These calculated values have been blurred a little, so none is exact

Task: estimate the approximate HSE06 result for O on C's site next to O on C's site in diamond (C).
Answer: transition level above valence band (-1/-2) 5.29 eV

Task: estimate the approximate HSE06 result for the F_O-Zr_Al pair in α-Al2O3 (R-3c).
Answer: transition level for +1/0 relative to the VBM 6.24 eV

Task: estimate the approximate HSE06 result for a Be_B substitution paired with carbon at a nitrogen site in cubic BN.
Answer: binding energy (positive if they attract) (between neutral defects) 1.8 eV

Task: estimate the approximate r2SCAN result for Ru(i) [0] in WSe2 (P63/mmc) (bulk 2H, unpaired electrons: 2).
Answer: energy barrier for diffusion (excluding formation) (within the (0 0 1) plane) 0.87 eV

Q: What does approximate HSE06 give for Zr on La's site next to interstitial H in hexagonal La2O3?
A: The binding energy (positive if they attract) (Zr_La(-1) + H_i(-1) → Zr_La–H_i(-2)) is 0.21 eV.

Q: What does approximate HSE06 give for the Al_Zn-V_Te pair in cubic ZnTe (remark: Al_Zn–v_Te can rearrange into a lower defect; v_Te can rearrange into a lower defect)?
A: The pair binding energy at total charge +3 is -1.11 eV.

Task: estimate the approximate HSE06 result for Te on the P sublattice immediately neighbouring the S_P substitutional defect in zinc-blende GaP.
Answer: binding energy (positive if they attract) (S_P(+1) + Te_P(+1) → S_P–Te_P(+2)) -0.6 eV

Task: estimate the approximate HSE06 result for Be on Ga's site next to P on N's site in wurtzite GaN (remark: Be_Ga–P_N can rearrange into a lower defect).
Answer: energy lowering upon pairing, Be_Ga(0) + P_N(0) → Be_Ga–P_N(0) 1.31 eV

Task: estimate the approximate HSE06 result for a complex of a magnesium vacancy and an extra, interstitial hydrogen atom in rock-salt MgO.
Answer: distance of the +1/0 level below the conduction band 6.49 eV

Task: estimate the approximate HSE06 result for Ta on the Hf sublattice in the first coordination shell of interstitial O in HfZrO4 (Pc) (an ordered alloy) (remark: the host may rearrange around Ta_Hf–O_i(-7); Ta_Hf–O_i(-7) may not be converged; some electrons of Ta_Hf–O_i(-7) may be the host's own; some electrons of Ta_Hf(-4) may be the host's own).
Answer: binding energy for E_F pinned at the conduction band's bottom -0.32 eV

Task: estimate the approximate HSE06 result for a nearest-neighbor pair of Ti on the Hf site and Sc at a Hf site in monoclinic HfO2 (P21/c) (remark: the host may rearrange around Sc_Hf(+1)).
Answer: binding energy (positive if they attract) (Sc_Hf(+1) + Ti_Hf(+1) → Sc_Hf–Ti_Hf(+2)) 0.47 eV

Q: What does approximate HSE06 give for Ga in place of one Si atom beside an Au atom occupying a Si site in Si-I?
A: The -1/-2 transition level relative to the CBM (downward) is -0.63 eV.

Task: estimate the approximate r2SCAN result for interstitial lithium diffusion in Si3N4 (P63/m) (β-phase, charge +1).
Answer: kinetic barrier to long-range diffusion (along [0 0 1]) 0.32 eV

Q: What does approximate HSE06 give for a Hf atom occupying an In site paired with a V_In vacancy in InGaZnO4 (P2/m) (an ordered alloy) (remark: Hf_In–v_In can rearrange into a lower defect)?
A: The binding energy (positive if they attract) (Fermi level at the conduction band's bottom) is 1.94 eV.

Task: estimate the approximate HSE06 result for N on C's site next to Ti on Si's site in 4H-SiC.
Answer: Fermi-level-dependent binding energy at the conduction band's bottom 1.55 eV

Task: estimate the approximate HSE06 result for the Fe_Ga-S_O pair in monoclinic Ga2O3 (remark: Fe_Ga–S_O(+6) may not be converged; Fe_Ga–S_O(+5) may not be converged; the host may rearrange around Fe_Ga–S_O(+5); the host may rearrange around Fe_Ga–S_O(+6)).
Answer: ε(+6/+5) above the valence band maximum 0.67 eV